Crystal  Space group  System  Functional  Remark  E_vac − E_VBM [eV]
CdMg(CO3)2  R-3  (10-14) surface  ML-r2SCAN+rVV10  -  6.89
CaCdZn2S4  No. 121  (102) facet  ML-r2SCAN+rVV10  -  5.95
Cd4SbAsI2  P-1  (101) surface  ML-r2SCAN+rVV10  -  5.38
Li3AlH6 (lithium hexahydroaluminate)  No. 148  (11-20) facet  ML-r2SCAN+rVV10  -  4.97
K4BaW3O12  No. 19  (001) facet  ML-r²SCAN  -  5.73
C10H17N3O4  No. 4  (011) facet  ML-r²SCAN  -  5.60
Na3Hf2Zr2Sn6Br31  No. 140  (001) facet  ML-r2SCAN+rVV10  -  6.67
Mg4Zn7O11  No. 166  (20-25) facet  ML-r2SCAN+rVV10  -  5.14
YScO2(O2)  No. 10  (10-1) facet  ML-r²SCAN  -  5.63
Pr2ZnO4  No. 62  (210) facet  ML-r²SCAN  4f levels left out  5.15
Mg2Sn3Se8  No. 198  (110) facet  ML-r2SCAN+rVV10  -  5.91
KCaBi  No. 62  (001) facet  ML-r2SCAN+rVV10  -  2.85
Er4OsTe4  No. 15  (110) facet  ML-r²SCAN  4f levels left out  4.02
YSc7Ta24N48  No. 149  (11-22) facet  ML-r²SCAN  -  5.32
Cd2TeS  No. 156  (11-20) facet  ML-r2SCAN+rVV10  -  5.61
TiZn3Cu4B6O17  No. 15  (51-1) facet  ML-r²SCAN  -  4.69
V2O5 (vanadia)  No. 62  (100) facet  ML-r²SCAN  -  8.93
NaSrCoF6  P-31c  (11-21) surface  ML-r²SCAN  -  6.80
MgHg2Se2S  No. 36  (310) facet  ML-r²SCAN  -  5.99
CoVO4  No. 109  (100) facet  ML-r2SCAN+U  -  7.33
Bi2MnTe4 (manganese bismuth telluride)  No. 166  (01-18) facet  ML-r2SCAN+rVV10  -  4.81
SrAlGeBO6  No. 14  (11-1) facet  ML-r²SCAN  -  6.39
CsBiTe3  No. 15  (010) facet  ML-r2SCAN+rVV10  -  4.30
LaWSbO6  No. 13  (001) facet  ML-r²SCAN  -  7.15